{"compound": "YMg₃Co₁₂Pd₄Au₁₂", "space_group": "Pmma, no. 51", "method": "ML-DFT-r2SCAN", "plasma frequency [eV]": 4.0}
{"compound": "Rb₂La₃Ni₁₀P₁₁", "space_group": "P2/m, no. 10", "method": "ML-DFT-r2SCAN", "plasma frequency [eV]": 3.1}
{"compound": "Ca₂MgRuO₆", "space_group": "C2/m, no. 12", "method": "ML-DFT-r2SCAN", "plasma frequency [eV]": 1.3}
{"compound": "Y₂FeRu", "space_group": "I4/mmm, no. 139", "method": "ML-DFT-r2SCAN", "plasma frequency [eV]": 3.1}
{"compound": "Ta₆Mo₅Ba", "space_group": "Immm, no. 71", "method": "ML-DFT-r2SCAN", "plasma frequency [eV]": 3.9}
{"compound": "Ag₅O₄(VO₄)₂", "space_group": "P2₁/c, no. 14", "method": "ML-DFT-r2SCAN", "plasma frequency [eV]": 0.8}
{"compound": "ScBa2MoC4", "space_group": "P2/m", "method": "ML-DFT-r2SCAN", "plasma frequency [eV]": 2.8}
{"compound": "Ti₂MoMn", "space_group": "P4/mmm, no. 123", "method": "ML-DFT-r2SCAN", "plasma frequency [eV]": 4.7}
{"compound": "NbPt₂Zn", "space_group": "P4/mmm, no. 123", "method": "ML-DFT-r2SCAN", "plasma frequency [eV]": 5.8}
{"compound": "Ba2AgSb2", "space_group": "C2/m", "method": "ML-DFT-r2SCAN", "plasma frequency [eV]": 0.4}
{"compound": "VSc3Al2", "space_group": "Cmmm", "method": "ML-DFT-r2SCAN", "plasma frequency [eV]": 1.9}
{"compound": "MnCr₃Fe₂B₄", "space_group": "Cmm2, no. 35", "method": "ML-DFT-r2SCAN", "plasma frequency [eV]": 2.4}